Estimates, from a fitted model

For each compound: ML-estimated band gap [electron volts]; ML-estimated high-frequency relative permittivity; ML-estimated Young's modulus [GPa]; ML-estimated incompressibility [GPa]; ML-estimated total thermal conductivity [W/(m K)]
NaAs0.2Sb0.8S2: 1.8 6.5 30.7 24.0 0.9
Cs2Hg3Te4: 1.8 7.0 24.9 19.2 0.32
CuIn0.69Al0.31Se2: 1.4 7.4 63 60 2.4
Rb2Pb3Se4: 1.2 7.8 28.4 19.9 0.61
Rb2HfCl4Br2: 4.4 2.94 21.1 14.8 0.68
Cd3Te0.6Hf1.4MoO10: 3.3 4.32 107 99 1.1
Gd3WBr0.3Cl2.7O6: 3.7 4.42 122 107 1.5
Pb2BeWO6: 3.3 5.6 111 94 1.7
Mg0.8Mn0.2SiN2: 4.4 4.07 252 180 10
Er3Mg0.5SnS5.6Se1.4: 2.0 6.5 77 67 1.0
Mn4.5Ru1.5ZnO12: 0.9 7.8 176 174 3.9
Si0.1Ge0.9S2: 3.4 5.1 37.7 23.5 3.1
Li0.9Na0.1Zn2AlBr2O3: 5.6 2.80 49.9 39.9 2.3
La1.8Pr0.2Ga0.33SbS5: 1.8 7.7 66 54 0.80
R-3m SnIN: 1.6 6.5 60 40.1 5.1
H6C4TcO4: 3.3 2.97 19.6 13.1 2.1
Ama2 SrZnGeS4: 3.4 4.92 57 42.4 1.5
La2Er2Lu2O9: 5.3 3.96 185 148 2.3
Pr3OsO7: 1.2 5.1 175 136 2.1
BiSeCl0.58I0.42: 1.3 9.6 31.0 26.3 0.64
K0.97Rb0.03O2: 1.8 2.47 22.4 23.5 1.5
SiSeS: 2.6 4.59 21.4 15.5 4.6
RbGaBr4: 4.5 2.86 13.9 10.9 0.54
Sc2TeO2: 1.5 7.4 118 92 5.0
TlHoS2: 2.0 6.9 69 49.4 1.3
Fe2Nd3Se7Br: 0.9 8.5 68 61 0.9
KFe(TeO3)2: 2.6 4.09 59 43.7 1.8
Co4Nb1.3Ta0.7O9: 2.3 4.91 158 163 2.1
RbInBr3: 2.7 3.44 17.4 15.2 0.51
Hf3Cu4Se14: 1.0 10.5 58 42.7 1.5
Zn2PBr: 2.7 5.6 59 45.1 3.1
Sr3WN4: 2.4 4.84 84 72 2.9